Formula  Space group  Method  Result
Ti₄Co₂Pd₃  C2/m, No. 12  ML-r2SCAN  free-carrier plasma frequency 2.32 eV
Pa₄TiMo  P6/mmm, No. 191  ML-r2SCAN  free-carrier plasma frequency 3.85 eV
Nb₄Ga₂C  Fd3̄m, No. 227  ML-r2SCAN  free-carrier plasma frequency 2.24 eV
Dy₃Mn₃Ga₂Si  P6̄2m, No. 189  ML-r2SCAN  free-carrier plasma frequency 1.67 eV
Zr₆IrGe₂  I422, No. 97  ML-r2SCAN  free-carrier plasma frequency 2.63 eV
PdGa₅  P2₁/m, No. 11  ML-r2SCAN  free-carrier plasma frequency 5.67 eV
Cu₁₂Zn₃Ge  P4/mmm, No. 123  ML-r2SCAN  free-carrier plasma frequency 7.56 eV
TaCoAs₃P  P6₃/mmc, No. 194  ML-r2SCAN  free-carrier plasma frequency 3.33 eV
Sc₃Ta₈WC₃N₆  Amm2, No. 38  ML-r2SCAN  free-carrier plasma frequency 3.56 eV
La₆Zr₂In₁₂Si₉O  P4̄m2, No. 115  ML-r2SCAN  free-carrier plasma frequency 2.86 eV
Cs3EuP2S8  P3m1  ML-r2SCAN  free-carrier plasma frequency 0.47 eV
Zr8CuAl2  P4/mmm  ML-r2SCAN  free-carrier plasma frequency 2.96 eV
Si5AgAl6  Immm  ML-r2SCAN  free-carrier plasma frequency 6.32 eV
Zn₅Ge₃  I4/mcm, No. 140  ML-r2SCAN  free-carrier plasma frequency 5.13 eV
GeTeSe  Pmn21  ML-r2SCAN  free-carrier plasma frequency 2.24 eV
YMgAg₄Al₂  R3̄m, No. 166  ML-r2SCAN  free-carrier plasma frequency 5.83 eV
Zr₆IrZn₂  P6̄2m, No. 189  ML-r2SCAN  free-carrier plasma frequency 3.19 eV
La₅Mg₂Al₂Zn₂Ag₃  Cmcm, No. 63  ML-r2SCAN  free-carrier plasma frequency 2.20 eV
Zr₆BePt  I4/mmm, No. 139  ML-r2SCAN  free-carrier plasma frequency 3.35 eV
Pt₃AuSb₈  R3̄, No. 148  ML-r2SCAN  free-carrier plasma frequency 3.17 eV
La3Ni5  Cmcm  ML-r2SCAN  intraband plasma energy at the r2SCAN level 2.28 eV
Ti₃CrO  Pm3̄m, No. 221  ML-r2SCAN  free-carrier plasma frequency 3.61 eV
Ca₂Ni₅Ga₄  Fmmm, No. 69  ML-r2SCAN  free-carrier plasma frequency 3.46 eV
TaRh2Ir8  C2/m  ML-r2SCAN  free-carrier plasma frequency 4.72 eV